Formula  Method  Remark  Result
rhombohedral KTbS2(10-14) covered by tetragonal ZnCN2(110)  ML-r²SCAN+rVV10 with HSE06 band edges  4f levels left out  valence band discontinuity ΔE_v (positive if higher in ZnCN2) -0.97 eV
cubic CoAl2O4(110) covered by rhombohedral NiCl2(0001)  ML-r²SCAN+rVV10 with HSE06 band edges  -  valence band discontinuity ΔE_v (positive if higher in NiCl2) -1.19 eV
rhombohedral Y6WO12(10-11) covered by zircon-type CaCrO4(101), fit 2  ML-r²SCAN+rVV10 with HSE06 band edges  -  valence band discontinuity ΔE_v (positive if higher in CaCrO4) -0.98 eV
cubic ZnS(110) covered by hexagonal Li3P(0001)  ML-r²SCAN+rVV10 with HSE06 band edges  -  valence band discontinuity ΔE_v (positive if higher in Li3P) 1.51 eV
rhombohedral SrZrN2(10-14) covered by SnSe(010) [Cmcm], fit 2  ML-r²SCAN+rVV10 with HSE06 band edges  -  valence band discontinuity ΔE_v (positive if higher in SnSe) 0.51 eV
F-43m GaP(100) on P63mc CdSe(11-20)  ML-r²SCAN+rVV10 with HSE06 band edges  -  valence band discontinuity ΔE_v (positive if higher in GaP) 0.43 eV
cubic BaSnO3(100) covered by trigonal Sm2O2S(01-11)  ML-r²SCAN+rVV10 with HSE06 band edges  4f levels left out  valence band discontinuity ΔE_v (positive if higher in Sm2O2S) 1.32 eV
I-42d MgGeAs2(100) on I4/mcm SrS2(100)  ML-r²SCAN+rVV10 with HSE06 band edges  -  valence band discontinuity ΔE_v (positive if higher in MgGeAs2) 0.24 eV
orthorhombic BeSiN2(010) covered by cubic NaBr(100)  ML-r²SCAN+rVV10 with HSE06 band edges  -  valence band discontinuity ΔE_v (positive if higher in NaBr) -0.64 eV
β-TeO3(01-12) covered by orthorhombic SiSe2(010)  ML-r²SCAN+rVV10 with HSE06 band edges  -  valence band discontinuity ΔE_v (positive if higher in SiSe2) 2.45 eV
cubic CaTe(100) covered by trigonal CaCd2As2(10-11), fit 2  ML-r²SCAN+rVV10 with HSE06 band edges  -  valence band discontinuity ΔE_v (positive if higher in CaCd2As2) 0.77 eV
tetragonal Sr2ZnN2(110) covered by wurtz-stannite Cu2HgSiSe4(110)  ML-r²SCAN+rVV10 with HSE06 band edges  -  valence band discontinuity ΔE_v (positive if higher in Cu2HgSiSe4) 0.03 eV
orthorhombic BaZnF4(010) covered by L-Mg2NF(101)  ML-r²SCAN+rVV10 with HSE06 band edges  -  valence band discontinuity ΔE_v (positive if higher in Mg2NF) 4.72 eV
trigonal BaMg2Sb2(0001) covered by tetragonal SnO(001)  ML-r²SCAN+rVV10 with HSE06 band edges  -  valence band discontinuity ΔE_v (positive if higher in SnO) -0.24 eV
orthorhombic RuAs2(101) covered by rock-salt NaI(110)  ML-r²SCAN+rVV10 with HSE06 band edges  -  valence band discontinuity ΔE_v (positive if higher in NaI) -1.91 eV
orthorhombic CsCuO(100) covered by cubic KMgF3(100)  ML-r²SCAN+rVV10 with HSE06 band edges  -  valence band discontinuity ΔE_v (positive if higher in KMgF3) -5.22 eV
trigonal La2O2S(0001) covered by orthorhombic BaCO3(101)  ML-r²SCAN+rVV10 with HSE06 band edges  -  valence band discontinuity ΔE_v (positive if higher in BaCO3) -1.47 eV
F-43m ZnSe(110) on Fddd Ag2SO4(011)  ML-r²SCAN+rVV10 with HSE06 band edges  -  valence band discontinuity ΔE_v (positive if higher in ZnSe) 1.20 eV
Fd-3m MgAl2O4(111) on P-421m BaS3(001)  ML-r²SCAN+rVV10 with HSE06 band edges  -  valence band discontinuity ΔE_v (positive if higher in MgAl2O4) -1.70 eV
P-3m1 BaMg2P2(0001) on I41/amd YPO4(100)  ML-r²SCAN+rVV10 with HSE06 band edges  -  valence band discontinuity ΔE_v (positive if higher in BaMg2P2) 4.25 eV
tetragonal WO3(001) covered by tetragonal AlInAs2(100) [zincblende (110)]  ML-r²SCAN+rVV10 with HSE06 band edges  -  valence band discontinuity ΔE_v (positive if higher in AlInAs2) 2.18 eV
P63/mmc ScAl3C3(0001) on Pm-3m SrTiO3(100), fit 3  ML-r²SCAN+rVV10 with HSE06 band edges  -  valence band discontinuity ΔE_v (positive if higher in ScAl3C3) 3.15 eV
cubic GaAs(100) covered by rhombohedral RbYS2(10-14)  ML-r²SCAN+rVV10 with HSE06 band edges  -  valence band discontinuity ΔE_v (positive if higher in RbYS2) -1.90 eV
cubic C(111) covered by tetragonal LaCuOS(001)  ML-r²SCAN+rVV10 with HSE06 band edges  -  valence band discontinuity ΔE_v (positive if higher in LaCuOS) 0.79 eV